Rough figures, taken from calculations and perturbed at random

## zinc-blende GaSb, Si_Ga-V_Ga pair carrying total charge -2
approximate HSE06 results
migration barrier (in all three dimensions): 1.9 eV

## SiC, Mo in interstitial configuration, q = 0, 3C
approximate r2SCAN results
rate-limiting migration barrier (in all three dimensions): 2.13 eV

## α-Al2O3, nearest-neighbor pair of a V_Al vacancy and a Si_Al substitution
approximate HSE06 results
remark: Si_Al–v_Al(+3) can rearrange into a lower defect; the host may rearrange around Si_Al–v_Al(+3); Si_Al–v_Al can rearrange into a lower defect; v_Al(+2) can rearrange into a lower defect; the host may rearrange around v_Al(+2); v_Al can rearrange into a lower defect
pair binding energy (Si_Al(+1) + v_Al(+2) → Si_Al–v_Al(+3)): -0.49 eV

## c-Si, Bi in place of one Si atom paired with C replacing a Si atom
approximate HSE06 results
pair binding energy (Bi_Si(0) + C_Si(0) → Bi_Si–C_Si(0)): 0.22 eV

## InP (F-43m), Co_int, q = +1, zinc-blende, unpaired electrons: 2
approximate r2SCAN results
remark: The search reached its limit of time before it had tried every likely hop, so a lower path is likelier than usual
migration energy (in all three dimensions): 0.46 eV

## BAs, Zr_B bound to a nearest-neighbour B vacancy with charge -2, zinc-blende
approximate r2SCAN results
energy barrier for diffusion (excluding formation) (in all three dimensions): 3.28 eV

## zircon-type ZrSiO4, oxygen vacancy beside lanthanum in place of one zirconium atom
approximate HSE06 results
binding energy (positive if they attract) (La_Zr(0) + v_O(+2) → La_Zr–v_O(+2)): 0.48 eV

## bixbyite In2O3, nearest-neighbor pair of a vacant In site and Mo replacing an In atom
approximate HSE06 results
stabilization energy of the pair in Mo_In(+1) + v_In(-1) → Mo_In–v_In(0): 3.32 eV

## wurtzite AlN (P63mc), Si_Al-Ti_Al complex
approximate HSE06 results
remark: at or just beyond a band edge in HSE06
ε(-1/-2) referenced to the valence band edge: 5.7 eV

## zinc-blende ZnTe, P on Te's site next to a vacancy of Te
approximate HSE06 results
remark: the host may rearrange around P_Te–v_Te(-1); P_Te–v_Te can rearrange into a lower defect
ε(+1/-1) referenced to the valence band edge: 1.44 eV

## 2H-MoS2, H at an interstitial site and substitutional Nb on the Mo site side by side
approximate HSE06 results
neutral-state association energy: 1.62 eV

## wurtzite ZnO, Cu on Zn's site next to a vacancy of O
approximate HSE06 results
binding energy (positive if they attract) (Cu_Zn(0) + v_O(+2) → Cu_Zn–v_O(+2)): 0.67 eV

## quartz-type GeO2, Si on Ge's site next to Si on Ge's site
approximate HSE06 results
neutral complex dissociation energy: -0.3 eV

## In0.5Ga0.5As, with In and Ga in alternate (001) planes (the real alloy is mostly random), Si_In-V_Ga pair
approximate HSE06 results
remark: Si_In–v_Ga(0) may not be converged; Si_In–v_Ga can rearrange into a lower defect
CBM-referenced depth of ε(0/-1): 0.28 eV

## HfO2 (Pca21), Ta_Hf-Zr_Hf complex
approximate HSE06 results
reaction energy gain for Ta_Hf(+1) + Zr_Hf(0) → Ta_Hf–Zr_Hf(+1): 0.31 eV

## MgO (Fm-3m), substitutional N on the O site and Ti occupying one Mg site on neighbouring sites
approximate HSE06 results
transition level above valence band (+2/+1): 0.9 eV

## monoclinic ZrO2, Ga_Zr substitutional defect with Mg at a site normally held by Zr as its nearest neighbour
approximate HSE06 results
binding energy (positive if they attract) (Ga_Zr(-1) + Mg_Zr(-2) → Ga_Zr–Mg_Zr(-3)): -0.02 eV

## wurtzite GaN, 1NN complex of Fe substituting for Ga with Sc occupying one Ga site
approximate HSE06 results
ε(+1/0) above the valence band maximum: 0.24 eV

## diamond, Si on C's site next to a vacancy of C
approximate HSE06 results
transition level above valence band (0/-1): 1.42 eV

## β-Ga2O3, complex of Ti on the Ga sublattice and Zn occupying one Ga site at nearest-neighbour separation
approximate HSE06 results
neutral-state association energy: 3.07 eV

## hexagonal La2O3 (P-3m1), complex of the Zr_La substitutional defect and Sr occupying one La site at nearest-neighbour separation
approximate HSE06 results
remark: the host may rearrange around Sr_La–Zr_La(-1)
ε(0/-1) above the valence band maximum: 4.8 eV

## InGaZnO4 (P2/m), Ga_Zn-V_In pair, an ordered alloy
approximate HSE06 results
remark: Ga_Zn–v_In(+2) can rearrange into a lower defect; the host may rearrange around Ga_Zn–v_In(+2); a lower state of Ga_Zn–v_In(+2) may be missing; Ga_Zn–v_In can rearrange into a lower defect; the host may rearrange around v_In(0)
binding energy (positive if they attract) (Fermi level at the valence band's top): 0.3 eV

## h-BN, Be_B-V_B complex
approximate HSE06 results
remark: Be_B–v_B(-3) may not be converged; Be_B–v_B can rearrange into a lower defect
-2/-3 charge-state transition energy above the VBM: 4.67 eV

## Hf0.5Zr0.5O2 in hafnia's polar orthorhombic form, with Hf and Zr in alternate (001) planes, Al_Hf substitutional defect immediately neighbouring Ga occupying one Hf site
approximate HSE06 results
binding energy when E_F lies at mid-gap: -0.26 eV